Values estimated by a neural network (not calculations).

## CaF2(110)/Ge(111) heterojunction
ML-r²SCAN+rVV10 with HSE06 band edges results
conduction offset (film less substrate): 3.1 eV

## monoclinic V4SrS8 (space group No. 15)
ML-r2SCAN meta-GGA results
hole polaron mass: 2.3 m_e